Machine-learning estimates, not calculations

P6/mmm ThIr5(0001) on Fm-3m Al(111); estimated r²SCAN+rVV10; work of separation (WoS): 5.24 J/m^2
I41/amd Sn(100) on Im-3 IrAs3(110); estimated r²SCAN+rVV10 (remark: this method failed a lab check: work of separation); work of separation (WoS): 1.63 J/m^2
ZrW₂(110) [Fd-3m]/Y₂C(0001) [R-3m] interface; estimated r²SCAN+rVV10; work of separation (WoS): 2.75 J/m^2
Fd-3m Pd13Te3(100) on Fm-3m ThP(100); estimated r²SCAN+rVV10; work of separation (WoS): 2.78 J/m^2
Be(0001) deposited on CaWO₄(001); estimated r²SCAN+rVV10 (remark: this method failed a lab check: a work of adhesion's change between two substrates); interfacial cleavage energy: 0.46 J/m^2
BiOCl(001) [P4/nmm]/PtP₂(100) [Pa-3] interface; estimated r²SCAN+rVV10; work of separation (WoS): 0.74 J/m^2
P63/mmc Al5C3N(0001) on Fm-3m RbF(100); estimated r²SCAN+rVV10; work of separation (WoS): 0.6 J/m^2
MgAu(110) [Pm-3m]/CuS₂(110) [Pa-3] interface; estimated r²SCAN+rVV10; work of separation (WoS): 1.39 J/m^2
HfIr₃(111) [Pm-3m]/K₃P(10-10) [P6₃/mmc] interface; estimated r²SCAN+rVV10 (remark: this method failed a lab check: work of separation); work of separation (WoS): 1.16 J/m^2
ZrN(100) [Fm-3m]/RbDyS₂(10-11) [R-3m] interface; estimated r²SCAN+rVV10 (remark: this method failed a lab check: work of separation); work of separation (WoS): 0.76 J/m^2
ScTe(10-10) [P6₃/mmc]/CaZn₂P₂(0001) [P-3m1] interface; estimated r²SCAN+rVV10 (remark: this method failed a lab check: work of separation); work of separation (WoS): 0.29 J/m^2
Mo₃Si(100) [Pm-3n]/LaZn₅(11-21) [P6/mmm] interface; estimated r²SCAN+rVV10; work of separation (WoS): 3.81 J/m^2